PbSi4O9 [C2] was studied in ML-r2SCAN, where its spacing of the two lowest CBs equals 0.86 eV. FrNb(PO4)2 [C2/m] was studied in ML-r2SCAN, where its spacing of the two lowest CBs equals 0.35 eV.